Surrogate-model predictions

At the estimated r²SCAN+rVV10 level, cubic TaIr3(100) on top of cubic Si(111) (remark: this method failed a lab check: work of separation) shows a W_sep of 4.5 J/m^2.
At the estimated r²SCAN+rVV10 level, cubic Ar(100) on top of cubic GeTe(100) shows a W_sep of 0.1 J/m^2.
According to estimated r²SCAN+rVV10, cubic CuAu3(100) on top of orthorhombic YSi(111) has a W_sep of 2.7 J/m^2.
According to estimated r²SCAN+rVV10, cubic TbMg(100) on top of cubic NbN(100) has a W_sep of 2.5 J/m^2.
At the estimated r²SCAN+rVV10 level, cubic CdS(110) on top of cubic Na2Se(111) shows a W_sep of 0.4 J/m^2.
According to estimated r²SCAN+rVV10, trigonal Ti6O(10-10) on top of orthorhombic Ti9Se2(010) has a W_sep of 3.2 J/m^2.
At the estimated r²SCAN+rVV10 level, Fd-3m ZrMo2(111) on Pm-3m ScPt3(111) shows a W_sep of 4.9 J/m^2.
At the estimated r²SCAN+rVV10 level, hexagonal CdSe(10-10) on top of hexagonal BeO(11-20) shows a W_sep of 0.3 J/m^2.